# A fitted model's guesses for known or invented materials

When Hf3Sc6Ge2Au [Pmmm] is calculated with ML-DFT-r2SCAN, the vibrational free energy F_vib at T = 1000 K is -422 meV/atom.